Within ML-r2SCAN+U, with HSE06's ε∞, ZrTiO₃ [P2₁2₁2₁] is found to have a total (electronic + ionic) dielectric constant of 22.8.
Within ML-r2SCAN with HSE06's shift, amorphous P8Te92 (remark: a learned potential made the glass; this method failed a lab check) is found to have a predicted optical band gap (Tauc) of 0.45 eV.
YbHg(110) [Pm3̄m] on V₃S(110) [I4̄2m] was studied in ML-r2SCAN+rVV10 (remark: this method failed a lab check), where its ideal work of separation equals 2.07 J m⁻².
amorphous Si oxynitride with 7% N was studied in ML-r2SCAN+rVV10 (remark: a learned potential made the glass), where its density (d) equals 2.29 g/cm3.
Within ML-r2SCAN, BaAgTeF [P4/nmm] is found to have an electron band mass of 0.31 m_e.
Within ML-r2SCAN, MgV₁₇Ge₈ [P4/m] is found to have a ΔHf of -0.35 eV atom⁻¹.
MgBe₄Ni₂S₉ [P2/c] was studied in ML-r2SCAN+rVV10, where its mh equals 1.23 m_e.
P on Te's site in Cs4K2U3Te3O6 [P-1] (in the growth that favours it most) was studied in ML-r2SCAN with HSE06 band edges (remark: further charges may be stable), where its formation energy with the Fermi level at midgap equals 0.72 eV.
Sr₃InNi₂Ru₂Au [Pnma] was studied in ML-r2SCAN, where its bulk modulus B equals 70 GPa.
a-Sn₄₀In₃₀Te₃₀ was studied in ML-r2SCAN (remark: a learned potential made the glass), where its static relative permittivity equals 34.2.
Within ML-r2SCAN+rVV10 with HSE06 band edges, Ta(110) on a Si-terminated La₂SiO₅(010) substrate is found to have a Schottky barrier Φn of 1.71 eV.
Within ML-r2SCAN and HSE06, Pb₂ScTaO₆ [Fm3̄m] is found to have a total (electronic + ionic) dielectric constant of 172.
Within ML-r2SCAN, a-Zr₄₉Si₅₁ (at.%) (remark: a learned potential made the glass; the modulus is about 15% above a fully relaxed glass's) is found to have a Young's modulus of 134 GPa.
Cu₂CrCd [Fm3̄m] was studied in ML-r2SCAN, quasi-harmonic to first order, where its r2SCAN-calculated average linear thermal expansivity at T = 300 K equals 18.5 ppm/°C.
La₂Ga₃Se₄Sn [P4̄m2] was studied in ML-r2SCAN, where its ωp equals 3.80 eV.
Within ML-r2SCAN, the (310) surface of LaY2Mo2N7 [Cmc21] is found to have a VBM depth below vacuum of 4.41 eV.
NbSb₂(201̄) [C2/m] on NbB(010) [Cmcm] was studied in ML-r2SCAN+rVV10 (remark: this method failed a lab check), where its ideal work of separation equals 3.18 J m⁻².
Nb₃Sb/O-terminated diamond(111) was studied in ML-r2SCAN with HSE06 band edges (remark: this method failed a lab check), where its Schottky barrier Φn equals 3.70 eV.
Within ML-r2SCAN, HfTi₆NbSn₂Pd₈ [P3̄m1] is found to have an ωp of 2.58 eV.
the (112) V₅Ge₂B surface [I4/mcm] was studied in ML-r2SCAN, where its WF equals 3.98 eV.
Within ML-HSE06, on the structure from r2SCAN+U, SrNb2O6 [P-31m] is found to have an ε∞ of 3.85.
Within ML-r2SCAN, CoRh₆Pt₂ [Pna2₁] is found to have a bulk modulus B of 265 GPa.
Within ML-r2SCAN+rVV10, a-(HfO₂)₀.₅₀₃(Lu₂O₃)₀.₂₀₅(Al₂O₃)₀.₁₁₉(SiO₂)₀.₁₇₂ (remark: a learned potential made the glass) is found to have a Young's modulus of 126 GPa.
Hg and Pt on each other's sites in HgPtF₆ [P1̄] (charge: 0) was studied in ML-r2SCAN, where its total energy change on exchanging the positions of two nearby atoms equals 2.38 eV.
Within ML-r2SCAN, Ba₂Zn₂Re₃ [C2/m] is found to have an ωp of 2.71 eV.
a-Si₆As₁₀Se₄₈S₃₆ (at.%) was studied in ML-HSE06 (remark: a learned potential made the glass), where its predicted bandgap without tail states equals 2.56 eV.
Within ML-r2SCAN+rVV10 with HSE06 band edges, SrPd₅(101̄0) [P6/mmm] on top of Tm₂Ge₂O₇(001) [P2₁/c] (remark: this method failed a lab check; 4f levels left out) is found to have a Schottky barrier Φn of 1.44 eV.
Within ML-r2SCAN, Li₂U₃V₂O₁₅ [I4₁/amd] is found to have a ΔHf of -2.97 eV atom⁻¹.
C6H4N2O2S [P21/c] was studied in ML-HSE06, where its ε∞ equals 3.17.
Within ML-r2SCAN+rVV10, InAs(110) [F4̄3m] on LiO(101̄2) [P6₃/mmc] (remark: this method failed a lab check) is found to have an ideal work of separation of 1.14 J m⁻².
Ni12Pt18Rh7 [R3m] was studied in ML-r2SCAN, where its predicted band gap equals 0.00 eV.
Within ML-r2SCAN, ordered CdTe₀.₂₅S₀.₇₅ [I4̄2m] is found to have an electron band mass of 0.141 m_e.